Task: estimate the ML-r²SCAN result for the (0001) surface of NaMgPO4 in R3 (from the bulk band edges).
Answer: ionization potential 6.01 eV

Task: estimate the ML-r²SCAN result for Rh5IrPd2 intermetallic in I4/mmm.
Answer: bulk modulus B 260 GPa